Q: What does ML-r²SCAN+rVV10 shifted to the HSE06 gap give for C14H20Br3IN2 in C2/c?
A: The Abbe number is 15.4.

Q: What does ML-DFT-r2SCAN give for Ge3Cu4Au2 in P-3m1?
A: The bulk over shear modulus is 6.96.

Task: estimate the ML-r²SCAN+U+rVV10 result for BiAsIr2Br12 in Aem2.
Answer: density 5.44 g/cm³

Task: estimate the ML-r²SCAN+rVV10 result for Be5CuO4S4 in P-42m.
Answer: estimated least direct gap 0.56 eV